ML-r2SCAN+rVV10 gives rhombohedral AlSi2Bi (space group No. 160) a ħω_p of 3.71 eV.
ML-r2SCAN predicts that triclinic Sc5AsS6 (space group No. 2) has a predicted band gap of 0.54 eV.
ML-HSE06 gives monoclinic SrF3 (space group No. 11) a predicted band gap of 3.72 eV.
ML-r2SCAN gives tetragonal Ni3PtPd2 (space group No. 123) a ΔH_f of -0.02 eV per atom.
ML-r2SCAN predicts that tetragonal TiHf5Al (space group No. 123) has an elastic shear modulus of 56 GPa.
ML-r2SCAN predicts that Co/c-BN(110) has a γ_int of 4.53 J m⁻².
ML-r2SCAN predicts that the (100) surface of Sr2CdSiTe2S2 (space group C2) (from the bulk band edges) has an E_vac − E_VBM of 4.71 eV.
ML-r2SCAN+rVV10 predicts that trigonal Cd2Sn7Sb6Te18 (space group No. 164) has an orientation-averaged linear expansion coefficient α(300 K) of 17.3 ×10⁻⁶ K⁻¹.
an ML model of the study of a defect (r2SCAN, against HSE06's band edges, with one trapped carrier's self-interaction removed) predicts that In_Si in zinc silicate-I (remark: further charges may be stable) has a formation energy of the defect with the Fermi level at mid-gap, under growth conditions that favour it of 2.70 eV.
ML-r2SCAN+rVV10 gives HfS2(0001) (P-3m1) on a Co(0001) (P63/mmc) substrate (remark: this method failed a lab check) a separation work of 1.28 J m⁻².
ML-r2SCAN gives the rhombohedral Ti5SiSe4 (10-17) surface (space group No. 166) a work function φ of 3.93 eV.
ML-r2SCAN gives an IrPd gate electrode on amorphous Al2O3, with 4.5 interfacial O atoms per nm² (remark: a learned potential made the glass) a work of separation with slabs frozen at the interface geometry of 1.74 J m⁻².
ML-HSE06 gives monoclinic NaBiO2 (space group No. 9) a predicted band gap of 2.39 eV.
ML-r2SCAN predicts that orthorhombic LaIr4Al (space group No. 65) has a bulk modulus B_0 of 209 GPa.
ML-HSE06 predicts that the monoclinic NaI2 (111) surface (space group No. 15) (from the bulk band edges) has an E_vac − E_VBM of 6.45 eV.
ML-r2SCAN+rVV10 predicts that Cs3ThU2Ta3Cu9S18 (space group P21/c) has an electron band mass of 5.6 m_0.